Estimated by a model fitted to DFT

cubic In2O3, aluminum–calcium defect pair (Al_In–Ca_In) / ML-estimated DFT-HSE06 / pair binding energy (Fermi level at the host's own trapped hole's level, isolated defects minus complex) 0.31 eV
ZnO, aluminum–germanium defect pair (Al_Zn–Ge_Zn) / estimated DFT-HSE06 / pair binding energy (neutral pair from neutral constituents, isolated defects minus complex) -0.02 eV
rhombohedral LaAlO3 (R-3c), Ga on La's site next to Sr on La's site / ML-DFT-HSE06 / pair binding energy ((Ga_La-Sr_La)[+2] from Ga_La[+2] + Sr_La[0], isolated defects minus complex) 0.46 eV
4H-SiC (P63mc), Sc on C's site next to interstitial vanadium (V, which isn't a vacancy) / ML-estimated DFT-HSE06 / pair binding energy ((Sc_C-vanadium_i)[+3] from Sc_C[+1] + vanadium_i[+2], isolated defects minus complex) 1.12 eV
GaN, fluorine–titanium defect pair (F_N–Ti_Ga) / ML-estimated DFT-HSE06 / pair binding energy (n-type limit, EF = Ec, isolated defects minus complex) 0.62 eV
alpha-quartz SiO2 (P3221, #154), silver–copper defect pair (Ag_Si–Cu_i) / ML-DFT-HSE06 / pair binding energy (p-type limit, EF = Ev, isolated defects minus complex) 1.07 eV
InGaZnO4 (P2/m, #10), strontium–vacancy defect pair (Sr_Ga–V_In), an ordered alloy / ML-estimated DFT-HSE06 / pair binding energy (EF = Ev + Eg/2, isolated defects minus complex) 0.8 eV
2H-MoS2 (P63/mmc), interstitial Be next to interstitial Li / surrogate DFT-HSE06 / pair binding energy ((Be_i-Li_i)[+2] from Be_i[+1] + Li_i[+1], isolated defects minus complex) -0.39 eV
cubic BAs (F-43m), Cl on As's site next to S on As's site / ML-estimated DFT-HSE06 / pair binding energy ((Cl_As-S_As)[+3] from Cl_As[+2] + S_As[+1], isolated defects minus complex) -0.8 eV
rutile SnO2 (P42/mnm, #136), lutetium–magnesium defect pair (Lu_Sn–Mg_Sn) / ML-DFT-HSE06 / pair binding energy (neutral pair from neutral constituents, isolated defects minus complex) 1.41 eV
m-ZrO2, hafnium–manganese defect pair (Hf_Zr–Mn_i) / ML-predicted DFT-HSE06 / pair binding energy ((Hf_Zr-Mn_i)[−1] from Hf_Zr[0] + Mn_i[−1], isolated defects minus complex) 0.08 eV
monoclinic HfO2 (P21/c, #14), lanthanum–nickel defect pair (La_Hf–Ni_i) / ML-predicted DFT-HSE06 / pair binding energy ((La_Hf-Ni_i)[−2] from La_Hf[−1] + Ni_i[−1], isolated defects minus complex) 0.21 eV
Si, copper–silicon defect pair (Cu_i–Si_i) / ML-DFT-HSE06 / pair binding energy ((Cu_i-Si_i)[−1] from Cu_i[0] + Si_i[−1], isolated defects minus complex) 1.59 eV
CdTe, substitutional iron on the cadmium site next to interstitial vanadium / ML-predicted DFT-HSE06 / pair binding energy ((Fe_Cd-vanadium_i)[+1] from Fe_Cd[0] + vanadium_i[+1], isolated defects minus complex) 0.37 eV
β-Ga2O3 (C2/m, #12), sodium–oxygen defect pair (Na_i–O_i) / estimated DFT-HSE06 / pair binding energy (n-type limit, EF = Ec, isolated defects minus complex) 1.56 eV
corundum (Al2O3), boron–carbon defect pair (B_Al–C_O) / ML-estimated DFT-HSE06 / pair binding energy (neutral pair from neutral constituents, isolated defects minus complex) 1.29 eV
InP, lithium–potassium defect pair (Li_In–K_i) / ML-predicted DFT-HSE06 / pair binding energy (neutral pair from neutral constituents, isolated defects minus complex) 1.89 eV
rutile TiO2 (P42/mnm), Sc on Ti's site next to interstitial K / ML-DFT-HSE06 / pair binding energy (EF = Ev + Eg/2, isolated defects minus complex) 0.06 eV
argutite (GeO2), strontium–yttrium defect pair (Sr_Ge–Y_Ge) / surrogate DFT-HSE06 / pair binding energy ((Sr_Ge-Y_Ge)[+1] from Sr_Ge[+1] + Y_Ge[0], isolated defects minus complex) 1.19 eV
BN (F-43m), K on B's site next to interstitial F / ML-predicted DFT-HSE06 / pair binding energy (EF = Ev + Eg/2, isolated defects minus complex) 0.91 eV
zinc-blende ZnSe (F-43m), Al on Zn's site next to Ta on Zn's site / surrogate DFT-HSE06 / pair binding energy ((Al_Zn-Ta_Zn)[+1] from Al_Zn[+1] + Ta_Zn[0], isolated defects minus complex) 0.12 eV
Ge, carbon–chromium defect pair (C_Ge–Cr_i) / ML-predicted DFT-HSE06 / pair binding energy (n-type limit, EF = Ec, isolated defects minus complex) 0.4 eV
2H-WS2, calcium–chlorine defect pair (Ca_W–Cl_S) / estimated DFT-HSE06 / pair binding energy (n-type limit, EF = Ec, isolated defects minus complex) 1.25 eV
cubic Sc2O3 (Ia-3), As on Sc's site next to interstitial N / estimated DFT-HSE06 / pair binding energy ((As_Sc-N_i)[+4] from As_Sc[+2] + N_i[+2], isolated defects minus complex) -0.4 eV
GaAs, fluorine–oxygen defect pair (F_As–O_As) / estimated DFT-HSE06 / pair binding energy ((F_As-O_As)[−1] from F_As[0] + O_As[−1], isolated defects minus complex) 0.91 eV
C (Fd-3m), Au on C's site next to Mg on C's site / ML-DFT-HSE06 / pair binding energy (neutral pair from neutral constituents, isolated defects minus complex) 6.73 eV
AlN, aluminum–hafnium defect pair (Al_N–Hf_Al) / ML-DFT-HSE06 / pair binding energy ((Al_N-Hf_Al)[+1] from Al_N[0] + Hf_Al[+1], isolated defects minus complex) 0.79 eV
AlAs, manganese–selenium defect pair (Mn_Al–Se_As) / ML-DFT-HSE06 / pair binding energy ((Mn_Al-Se_As)[0] from Mn_Al[−1] + Se_As[+1], isolated defects minus complex) 0.75 eV
wurtzite BeO, boron–nickel defect pair (B_Be–Ni_Be) / surrogate DFT-HSE06 / pair binding energy ((B_Be-Ni_Be)[−6] from B_Be[−4] + Ni_Be[−2], isolated defects minus complex) -1.01 eV
CuAu-I ordered InGaAs2 (P-4m2), Fe on Ga's site next to P on In's site, an ordered alloy / ML-estimated DFT-HSE06 / pair binding energy ((Fe_Ga-P_In)[+1] from Fe_Ga[−1] + P_In[+2], isolated defects minus complex) 0.64 eV
2H-WSe2 (P63/mmc), S on Se's site next to interstitial Cl / ML-DFT-HSE06 / pair binding energy (neutral pair from neutral constituents, isolated defects minus complex) 0.24 eV
tetragonal SrTiO3, iodine–potassium defect pair (I_O–K_i) / estimated DFT-HSE06 / pair binding energy ((I_O-K_i)[+5] from I_O[+3] + K_i[+1] + h⁺, isolated defects minus complex) -0.1 eV